At the ML-r²SCAN and r²SCAN+rVV10 level, orthorhombic Cs2SiAs2 (Ibam, no. 72) shows an εs of 9.6.
At the ML-r²SCANh level, rhombohedral NaBiO2 (R-3m, no. 166) shows an εs of 40.3.
According to ML-r²SCAN and r²SCAN+rVV10, MnSe (Pnma) has an εs of 11.9.
According to ML-DFT (r2SCAN), rhombohedral GaNa3F6 (R3, no. 146) has an εs of 5.71.
At the ML-r²SCAN and r²SCAN+rVV10 level, monoclinic In3AsS6 (P21/m, no. 11) shows an εs of 27.4.
According to ML-r²SCAN+U and HSE06, tetragonal VTaScO6 (P42nm, no. 102) has an εs of 81.
At the ML-DFT (r2SCAN) level, rhombohedral Dy4Ba3O9 (R32, no. 155) shows an εs of 27.3.
According to ML-r²SCAN+U and HSE06, monoclinic PuCdPb2O6 (C2/m, no. 12) has an εs of 33.7.
At the ML-DFT (r2SCAN) level, monoclinic TaAgLi2Te4 (Cm, no. 8) shows an εs of 7.3.
According to ML-r²SCAN+U and HSE06, tetragonal NiCuLiF6 (P42nm, no. 102) has an εs of 7.0.
According to ML-DFT (r2SCAN), Sr4RhTaO8 (Cmmm) has an εs of 18.1.
According to ML-DFT (r2SCAN), triclinic Be4Ac3LaO10 (P1, no. 1) has an εs of 28.8.
At the ML-DFT (r2SCAN) level, monoclinic Nb2Y2BaSi4O17 (Cc, no. 9) shows an εs of 13.7.
At the ML-HSEsol level, triclinic MnLi11Sb3Se12S3 (P1, no. 1) shows an εs of 8.1.
At the ML-DFT (r2SCAN) level, Zn2InCuSe2S2 (P21/c) shows an εs of 10.5.
According to ML-r²SCAN and r²SCAN+rVV10, Tl2MgSe2 (R-3m) has an εs of 26.2.